Machine-learning estimates, not calculations

4H-SiC (space group P63mc), first-neighbour pair formed by a single P atom replacing Si and one Sb atom in place of a host C atom | surrogate HSE06 | Fermi-level-dependent binding energy at mid-gap -0.27 eV
HfO2 (space group Pca21), Cd_Hf-N_i pair | ML-estimated HSE06 (remark: shallow levels aren't counted) | -1/-3 charge-state transition energy above the VBM 3.09 eV